formula	symmetry	system	functional	result
lanthanum scandium sulfide (LaSc3S6)	Cm	at 300 K	ML-r2SCAN	lattice thermal conductivity κl in the absence of isotopic disorder 2.4 W/m-K
Cu2HgS2SiTe2	C2	-	ML-r2SCAN+rVV10	direction-averaged phonon thermal conductivity of the isotopically pure crystal at room temperature from the Boltzmann transport equation with r2SCAN 1.3 W/m-K
calcium yttrium iron oxide (CaYFeO4)	P1	at 300 K	ML-r2SCAN	lattice thermal conductivity κl in the absence of isotopic disorder 4 W/m-K
LiInSe2 (lithium indium diselenide)	R-3m	at 300 K	ML-r2SCAN+rVV10	lattice thermal conductivity κl in the absence of isotopic disorder 2.0 W/m-K
Ba3AcY4IrO12	P-42m	at 300 K	ML-r2SCAN	lattice thermal conductivity κl in the absence of isotopic disorder 2.0 W/m-K
CuHgLaTe3	Cm	at 300 K	ML-r2SCAN	lattice thermal conductivity κl in the absence of isotopic disorder 0.8 W/m-K
MnSO4·H2O	C2/c	at 300 K	ML-r2SCAN+U	lattice thermal conductivity κl in the absence of isotopic disorder 1.8 W/m-K
barium thulium oxide (BaTm2O4)	Pnma	-	ML-r2SCAN	direction-averaged phonon thermal conductivity of the isotopically pure crystal at room temperature from the Boltzmann transport equation with r2SCAN 7 W/m-K
potassium samarium copper selenide (KSm2CuSe4)	Cmcm	at 300 K	ML-r2SCAN+rVV10	lattice thermal conductivity κl in the absence of isotopic disorder 2.1 W/m-K
BrFHLa	R-3m	at 300 K	ML-r2SCAN+rVV10	lattice thermal conductivity κl in the absence of isotopic disorder 6 W/m-K
BaCa3Ga2As4P	C2/c	-	ML-r2SCAN	direction-averaged phonon thermal conductivity of the isotopically pure crystal at room temperature from the Boltzmann transport equation with r2SCAN 1.6 W/m-K
B2Rh4O9	P321	temperature: 300	ML-r2SCAN	direction-averaged phonon thermal conductivity of the isotopically pure crystal at room temperature from the Boltzmann transport equation with r2SCAN 22 W/m-K